1. CaTlBi2 (space group P4/mmm): ML-r2SCAN intraband plasma frequency 6.64 eV